Rough figures, taken from calculations and perturbed at random.

The approximate r2SCAN functional places the W_sep (unrelaxed) for crystalline TiN on a-HfSiO4, with 4.5 O/nm² at the interface (remark: a learned potential made the glass) at about 3.06 J m⁻².
Approximate r2SCAN+rVV10 with HSE06 band edges predicts the valence band lineup (YCrO3 measured from MgCN2) for a film of YCrO3(110) [Pnma] on MgCN2(01-12) [R-3m] to be -0.31 eV.
Checked the approximate HSE06 metastable (-/2-) charge transition level above the VBM for Si on Hf's site next to Y on Hf's site in HfO2 (Pca21) and got 4.9 eV.
Our approximate HSE06 with spin–orbit coupling estimate of the valence band lineup (In0.625Ga0.375As0.8125P0.1875 measured from InAs0.375P0.625) for In0.625Ga0.375As0.8125P0.1875/InAs0.375P0.625 on InP(110) is 0.11 eV.
The approximate r2SCAN data give the change in ΔE_v and ΔE_c (GaP − Si) for GaP on Si(001) with Ge incorporated on Si sites at the interface (1.69 x 10^14 cm^-2) as about -0.05 eV.
The table lists the approximate r2SCAN solute segregation energy ΔE_seg referenced to a bulk-like site in Si for As in place of Ge or Si at the interface of Si0.5Ge0.5 on Si(001) (0.84×10¹⁴ per cm²) (remark: the alloy is an ordered stand-in) as about 0.00 eV.
What does approximate HSE06 give for the migration barrier in the (0 0 1) plane of Si hopping between interstitial positions in wurtzite beryllium monoxide (net charge 0) (remark: The test that the top is a first-order saddle didn't settle)? 0.5 eV.
The solute segregation energy ΔE_seg referenced to a bulk-like site in Ge obtained with approximate r2SCAN for N in place of Ge or Si at the interface of Si0.5Ge0.5 on Ge(001) (1.55×10¹⁴ per cm²) (remark: another sort of site lies lower; the alloy is an ordered stand-in) is -0.56 eV.
With the approximate r2SCAN functional, the (4+/2+) charge transition level above the VBM for a complex of substitutional C on the N site and substitutional Mg on the Ga site in alpha-gallium mononitride works out to 0.55 eV.
The table lists the approximate r2SCAN (Ansatz, unrelaxed) segregation energy with respect to a bulk site for the Sn-on-Si substitution with 7 Ti and 3 Si neighbours in the film of the a-Ti0.50Si0.50-on-Si contact (site 4, sample 3) as about 1.27 eV.
The entry for Nb migration by the vacancy mechanism in Ag (Fm-3m, fcc, on Ag's site, paired with a vacancy of Ag) records the approximate r2SCAN Q (diffusion) as 1.9 eV.
